Pm-3m KMgF3(100) on R-3 CaPtF6(10-11) by ML-r2SCAN+rVV10 with HSE06 band edges → valence band offset (KMgF₃ relative to CaPtF₆) -1.25 eV
chalcopyrite CaGeN₂(001)/triclinic Mg₂V₂O₇(010) junction by ML-r2SCAN+rVV10 with HSE06 band edges → valence band offset (CaGeN₂ relative to Mg₂V₂O₇) 2.54 eV
rhombohedral KYS₂(101̄4)/B1 MgO(100) junction by ML-r2SCAN+rVV10 with HSE06 band edges → valence band offset (KYS₂ relative to MgO) 1.29 eV
orthorhombic perovskite BaTiO₃(100)/cubic PbS(100) junction by ML-r2SCAN+rVV10 with HSE06 band edges → valence band offset (BaTiO₃ relative to PbS) -2.76 eV
orthorhombic Ca₂Ga₂O₅(110)/cubic CaSe(100) junction by ML-r2SCAN+rVV10 with HSE06 band edges → valence band offset (Ca₂Ga₂O₅ relative to CaSe) -1.20 eV
cubic NaCl(100)/orthorhombic Rb₂Se₃(010) junction by ML-r2SCAN+rVV10 with HSE06 band edges → valence band offset (NaCl relative to Rb₂Se₃) -3.14 eV
rhombohedral MnTiO₃(0001)/orthorhombic CdP₂(010) junction by ML-r2SCAN+rVV10 with HSE06 band edges → valence band offset (MnTiO₃ relative to CdP₂) -1.31 eV
F-43m ZnS(110) on Pnma SnSe(100) by ML-r2SCAN+rVV10 with HSE06 band edges → valence band offset (ZnS relative to SnSe) -1.50 eV
F-43m BN(110) on Fm-3m BaSe(100) by ML-r2SCAN+rVV10 with HSE06 band edges → valence band offset (BN relative to BaSe) -2.22 eV
hexagonal AlN(112̄0)/orthorhombic Na₂PtO₂(011) junction by ML-r2SCAN+rVV10 with HSE06 band edges → valence band offset (AlN relative to Na₂PtO₂) -0.03 eV
cubic CdTe(111)B/TiO₂(101) (P4₂/mnm) junction by ML-r2SCAN+rVV10 with HSE06 band edges → valence band offset (CdTe relative to TiO₂) 2.32 eV
triclinic In₄Sn₃O₁₂(001)/hexagonal AgCoO₂(0001) junction by ML-r2SCAN+rVV10 with HSE06 band edges → valence band offset (In₄Sn₃O₁₂ relative to AgCoO₂) -1.65 eV
TiO₂(101) (I4₁/amd)/hexagonal CaIn₂P₂(0001) junction by ML-r2SCAN+rVV10 with HSE06 band edges → valence band offset (TiO₂ relative to CaIn₂P₂) -3.18 eV
P63mc CuI(11-20) on Fm-3m Rb2PtCl6(100) by ML-r2SCAN+rVV10 with HSE06 band edges → valence band offset (CuI relative to Rb₂PtCl₆) 1.68 eV
tetragonal K₂HgO₂(001)/orthorhombic SrCaGe(001) junction by ML-r2SCAN+rVV10 with HSE06 band edges → valence band offset (K₂HgO₂ relative to SrCaGe) -2.92 eV
SnSe(010) (Cmcm)/orthorhombic Na₃AgO₂(001) junction by ML-r2SCAN+rVV10 with HSE06 band edges → valence band offset (SnSe relative to Na₃AgO₂) 0.63 eV
orthorhombic SiSe₂(010)/trigonal SiO₂(101̄0) junction by ML-r2SCAN+rVV10 with HSE06 band edges → valence band offset (SiSe₂ relative to SiO₂) 3.12 eV
F-43m AlP(100) on P4/nmm BaHI(001) by ML-r2SCAN+rVV10 with HSE06 band edges → valence band offset (AlP relative to BaHI) 0.44 eV
monoclinic Ga₂O₃(100)/cubic CdTe(110) junction by ML-r2SCAN+rVV10 with HSE06 band edges → valence band offset (Ga₂O₃ relative to CdTe) -2.51 eV
hexagonal AlN(112̄0)/tetragonal BaO₂(001) junction by ML-r2SCAN+rVV10 with HSE06 band edges → valence band offset (AlN relative to BaO₂) 0.69 eV
rhombohedral LiNbO₃(112̄0)/tetragonal BaHI(001) junction by ML-r2SCAN+rVV10 with HSE06 band edges → valence band offset (LiNbO₃ relative to BaHI) -2.74 eV
monoclinic HfZrO₄(001) [ferroelectric hafnia (100)]/tetragonal MgF₂(110) junction by ML-r2SCAN+rVV10 with HSE06 band edges → valence band offset (HfZrO₄ relative to MgF₂) 2.45 eV
trigonal CaIr₂P₂(0001)/monoclinic V₂O₅(001) junction by ML-r2SCAN+rVV10 with HSE06 band edges → valence band offset (CaIr₂P₂ relative to V₂O₅) 2.39 eV
cubic PbS(110)/hexagonal WSe₂(0001) junction by ML-r2SCAN+rVV10 with HSE06 band edges → valence band offset (PbS relative to WSe₂) 0.50 eV
trigonal La₂O₃(011̄1)/cubic AlAs(110) junction by ML-r2SCAN+rVV10 with HSE06 band edges → valence band offset (La₂O₃ relative to AlAs) -2.51 eV
P63mc GaN(10-10) on Immm NaC(101) by ML-r2SCAN+rVV10 with HSE06 band edges → valence band offset (GaN relative to NaC) 1.70 eV
P41212 TeO2(101) on P42/mnm GeO2(100) by ML-r2SCAN+rVV10 with HSE06 band edges → valence band offset (TeO₂ relative to GeO₂) 2.00 eV
tetragonal CuAlS₂(110)/cubic NaCl(110) junction, coincidence cell 4 by ML-r2SCAN+rVV10 with HSE06 band edges → valence band offset (CuAlS₂ relative to NaCl) 3.28 eV
tetragonal Ca₂ZnN₂(001)/polar orthorhombic ZrO₂(100) junction by ML-r2SCAN+rVV10 with HSE06 band edges → valence band offset (Ca₂ZnN₂ relative to ZrO₂) 3.22 eV
orthorhombic LaGaO₃(001)/cubic Ge(100) junction by ML-r2SCAN+rVV10 with HSE06 band edges → valence band offset (LaGaO₃ relative to Ge) -4.08 eV
tetragonal MgF₂(110)/cubic MgSe(100) junction by ML-r2SCAN+rVV10 with HSE06 band edges → valence band offset (MgF₂ relative to MgSe) -5.82 eV
stannite-type Ag₂ZnSnS₄(001)/Nowotny–Juza LiZnN(110) junction, coincidence cell 2 by ML-r2SCAN+rVV10 with HSE06 band edges → valence band offset (Ag₂ZnSnS₄ relative to LiZnN) -0.68 eV